Learned estimates of DFT results for possibly hypothetical materials

MgCuO₂ in P6₃mc, No. 186, Ni_{Cu} by ML-DFT-HSE06 (remark: further charges may be stable) → E(+/0) - E_VBM 1.04 eV
Co12Ni in R-3, (12-32) surface by ML-DFT-r2SCAN → work function Φ 4.68 eV
cubic NiAl(110)/tetragonal MgAs₄(100) stack by ML-r2SCAN+rVV10 (remark: this method failed a lab check) → interfacial work of separation 1.17 J/m²
Ru₃Ge in Pm3̄m, No. 221 by ML-DFT-r2SCAN → electron-phonon resistivity at 300 K 30.3 μΩ-cm
LiYS₂ in Pna2₁, No. 33, (010) surface plane by ML-DFT-r2SCAN → ionisation energy 6.12 eV
Sr₂CaMgAl₂F₁₄ in C2/c, No. 15 by ML-DFT-r2SCAN → low-frequency dielectric constant 8.3
In₃Sn₄Ge₈Te₅S₁₀ in R3m, No. 160, (0001) surface plane by ML-DFT-r2SCAN → work function Φ 5.26 eV
Cs₄Tl₂Ti₂O₇ in P2₁/c, No. 14, (011) surface plane by ML-DFT-r2SCAN → E_surf 0.23 J/m²
CaRuF₅ in C2/c, No. 15 by ML-DFT-r2SCAN → mh* 7.2 m₀
Ca₂Ga₆O₁₁ in Pnnm, No. 58, Hf_{Ca}, at the allowed chemical potentials that minimize its formation energy by ML-r2SCAN with HSE06 band edges (remark: further charges may be stable) → formation energy (EF = Eg/2) -0.16 eV
Ti₆HfBr₂ in P4₂/mnm, No. 136, neutral V_{Br}, Br-rich chemical potentials by ML-DFT-r2SCAN → formation energy E_f 3.09 eV
bcc Na(110) deposited on monoclinic ScAl₃N₄(010) [wurtzite (11-20)] by ML-r2SCAN+rVV10 with HSE06 band edges (remark: this method failed a lab check) → ΦBn 1.90 eV